Estimates, from a fitted model

For each compound: ML-estimated elastic constant C11 [GPa]; ML-estimated melting point [kelvins]; ML-estimated formation enthalpy [eV/atom]
intermetallic W3Ag, 423, 2212, 0.31
Ti3Ge (titanium germanide), 209, 1851, -0.48
Mo5SiTi2, 398, 2378, -0.35
Br0.9Cl0.1Se1.97, 20.8, 464, -0.14
Zr0.5Ir0.5C0.82 (zirconium iridium carbide), 366, 2176, -0.49
GdB2Fe3 [P6/mmm], 287, 1951, -0.38
Ta0.9W0.1, 293, 3070, -0.03
intermetallic Ni5Sn7, 180, 1137, -0.25
RhAu3, 211, 1329, 0.08
TbGa5Ge0.1Co0.9, 176, 1265, -0.45
intermetallic CsLi2, 9.1, 429, 0.02
PrNi4Cd, 169, 1395, -0.30
PbMg0.1Nb0.9O3 (lead magnesium niobium oxide), 165, 1380, -2.3
Zr2.86N1.71O2.29, 364, 2419, -2.8
intermetallic Ag3Ni, 150, 1178, 0.13
Al0.8Fe0.1896Co6.1304W0.88, 286, 1565, -0.11
Zr3C (zirconium carbide), 216, 2233, -0.60
Re0.19W0.81O3 (rhenium tungsten oxide), 272, 1459, -2.1
AlGa2N3, 365, 2253, -1.0
K3I4Cl3, 17.6, 521, -1.3
HfC0.7856O0.1964, 487, 3820, -1.5
MnGe2 (manganese germanide), 170, 1030, -0.07
AlFeNi, 209, 1462, -0.38
YbSrFeCuO5, 264, 1733, -2.4